# Output of a DFT surrogate for possibly hypothetical materials (not calculations)

1. InRhIrP2 (space group No. 6): ML-r²SCAN cohesive energy E_c 4.89 eV per atom
2. FeRh2Zn2 (space group No. 139): ML-r²SCAN cohesive energy E_c 4.00 eV per atom
3. Sm6Ge3Se14 (space group P3): ML-r2SCAN+rVV10 cohesive energy E_c 4.90 eV per atom
4. WNiB2 (space group No. 62): ML-r²SCAN cohesive energy E_c 6.58 eV per atom
5. La3Bi6Ir4O23 (space group No. 201): ML-r²SCAN cohesive energy E_c 5.00 eV per atom
6. BaNaSb (space group Cmcm): ML-r2SCAN+rVV10 cohesive energy E_c 3.10 eV per atom
7. Sc2Ni5BeB2 (space group No. 127): ML-r²SCAN cohesive energy E_c 5.27 eV per atom
8. NiIr2ZnGaSb2 (space group No. 129): ML-r²SCAN cohesive energy E_c 4.26 eV per atom
9. LaBiTaV5O18 (space group P1): ML-r²SCAN cohesive energy E_c 6.07 eV per atom
10. AgSi4S8 (space group R-3m): ML-r²SCAN cohesive energy E_c 4.07 eV per atom
11. Ba3Nb2O9 (space group No. 166): ML-r²SCAN cohesive energy E_c 6.13 eV per atom
12. ZrGa2Al3 (space group C2/c): ML-r²SCAN cohesive energy E_c 3.98 eV per atom
13. ZnAlSiSb3 (space group No. 20): ML-r2SCAN+rVV10 cohesive energy E_c 3.18 eV per atom
14. ZrTaNi4 (space group No. 160): ML-r²SCAN cohesive energy E_c 5.72 eV per atom
15. K2CeAs2O6 (space group No. 12): ML-r2SCAN+rVV10 cohesive energy E_c 4.87 eV per atom
16. InCu2Zn (space group No. 194): ML-r²SCAN cohesive energy E_c 2.91 eV per atom
17. Hg2CdTeS2 (space group No. 8): ML-r²SCAN cohesive energy E_c 2.09 eV per atom
18. Y9In12Pt6Rh5 (space group No. 74): ML-r²SCAN cohesive energy E_c 4.85 eV per atom
19. Hf2GeC (space group No. 63): ML-r²SCAN cohesive energy E_c 6.94 eV per atom
20. Tl6Pb3WO2F14 (space group No. 12): ML-r²SCAN cohesive energy E_c 3.99 eV per atom
21. Lu3TaO6 (space group No. 12): ML-r²SCAN cohesive energy E_c 7.30 eV per atom
22. Ni18SiAs17 (space group P-62m): ML-r²SCAN cohesive energy E_c 4.10 eV per atom
23. HgGaSiSb3 (space group No. 156): ML-r2SCAN+rVV10 cohesive energy E_c 2.73 eV per atom
24. Ta4Ru5O (space group P4/mmm): ML-r²SCAN cohesive energy E_c 7.30 eV per atom
25. Sm2Sc3As3O15 (space group C2/m): ML-r²SCAN cohesive energy E_c 5.92 eV per atom
26. CsBa2TaO5 (space group No. 71): ML-r²SCAN cohesive energy E_c 5.90 eV per atom
27. Co7C (space group R-3): ML-r²SCAN cohesive energy E_c 4.93 eV per atom
28. Cu4InO4 (space group C2/m): ML-r²SCAN cohesive energy E_c 4.14 eV per atom
29. Ga4C2SbAs (space group No. 187): ML-r²SCAN cohesive energy E_c 3.88 eV per atom
30. ZnCd2 (space group Cmcm): ML-r²SCAN cohesive energy E_c 1.67 eV per atom
31. SrSc2Te6IrO2 (space group No. 51): ML-r²SCAN cohesive energy E_c 4.52 eV per atom
32. TaPd3 (space group P-6m2): ML-r²SCAN cohesive energy E_c 5.45 eV per atom